Surrogate-model predictions

crystal  symmetry  system  method  result
wurtzite AlN  -  In_Al-N_i complex  surrogate HSE06  energy lowering upon pairing, In_Al(0) + N_i(+2) → In_Al–N_i(+2) -0.07 eV
diamond cubic Si  Fd-3m  complex of the Si_i defect and a single P atom replacing Si at nearest-neighbour separation  ML-predicted HSE06  binding energy in the neutral charge state 1.24 eV
hafnon, HfSiO4  -  K_Hf substitutional defect as a nearest neighbour of one N atom in an interstitial position  ML-HSE06  energy released by the reaction K_Hf(-3) + N_i(-2) → K_Hf–N_i(-5) -1.77 eV
cubic BN  -  complex of hafnium at a boron site and a sulfur atom occupying a nitrogen site  ML-HSE06  binding energy associated with Hf_B(0) + S_N(+1) → Hf_B–S_N(+1) 0.15 eV
wurtzite ZnO  P63mc  potassium on the zinc site paired with a selenium atom occupying an oxygen site  surrogate HSE06  binding energy (positive if they attract) (K_Zn(-1) + Se_O(+2) → K_Zn–Se_O(+1)) 1.72 eV
wurtzite GaN  -  V_N-Li_i pair  surrogate HSE06  binding energy (positive if they attract) (v_N(0) + Li_i(+1) → v_N–Li_i(+1)) 0.51 eV
4H-SiC  -  Be_Si-N_Si complex  estimated HSE06  complex binding energy for total charge 0 0.97 eV
rhombohedral LaAlO3  -  vacancy of O next to interstitial K  estimated HSE06  binding energy with pair and constituents neutral 0.6 eV
monoclinic HfO2  -  single O vacancy in the first coordination shell of the As-on-O substitution  ML-predicted HSE06  neutral binding energy 2.88 eV
zinc-blende InP  -  interstitial Cu atom immediately neighbouring one Se atom in place of a host P atom  surrogate HSE06  E_B (neutral) -0.37 eV
bixbyite In2O3  -  Ca_In-O_i complex  ML-estimated HSE06  stabilization energy of the pair in Ca_In(-1) + O_i(0) → Ca_In–O_i(-1) 0.46 eV
crystalline InGaZnO4, with Ga and Zn ordered in rows  -  1NN complex of a single Hf atom replacing In with one Y atom in place of a host Zn atom  estimated HSE06  energy gain upon Hf_In(+1) + Y_Zn(+1) → Hf_In–Y_Zn(+2) -0.09 eV
α-Al2O3  R-3c  Nb on the Al site next to Sn on the Al site  ML-HSE06  binding energy of the pair in charge state -1 0.78 eV
CuAu-I ordered InGaAs2  P-4m2  Mg on In's site next to Sn on In's site, an ordered alloy  ML-predicted HSE06  neutral complex dissociation energy 0.87 eV
alpha-quartz SiO2  P3221  P on Si's site next to interstitial Li  ML-HSE06  fixed-charge binding energy for P_Si(-1) + Li_i(-1) → P_Si–Li_i(-2) 0.44 eV
C  Fd-3m  extra, interstitial Cr atom beside O substituting for C  estimated HSE06  fixed-charge binding energy for O_C(+1) + Cr_i(+1) → O_C–Cr_i(+2) 2.37 eV